Neural-network predictions for materials that may not exist (not simulated directly)

Ca4Mn3AsCl4O8 in R3m, F on O's site, in the growth that favours it most / ML-r²SCAN with HSE06 band edges (remark: further charges may be stable) / formation energy (E<sub>F</sub> = E<sub>g</sub>/2) 1.35 eV
lanthanum tantalate in P2/c, monoclinic, O<sub>i</sub> / ML-r²SCAN with HSE06 band edges (remark: further charges may be stable) / (1+/0) thermodynamic transition level above the valence band edge 0.88 eV